Approximate values from a learned model for possibly hypothetical materials (not simulated directly).

When cubic AgRhInDy [F-43m] is calculated with ML-r²SCAN, the resistivity at 300 K is 23.1 μΩ cm.
When trigonal Hf<sub>2</sub>Rb<sub>3</sub>Te<sub>13</sub> [P-3m1] is calculated with ML-r²SCAN, the resistivity at 300 K is 130 μΩ cm.